According to ML-r²SCAN, the interface between HfRh and GaN (101̄0) has an energy per unit interface area of -0.08 J/m2. According to ML-r²SCAN, the interface between WGe₂ and 6H-SiC (0001̄) has an energy per unit interface area of 2.09 J/m2. According to ML-r²SCAN, La3In on N-terminated diamond(001) has an energy per unit interface area of 1.08 J/m2. According to ML-r²SCAN, the interface between ZrC and AlGaN₂ (101̄0) has an energy per unit interface area of 1.40 J/m2.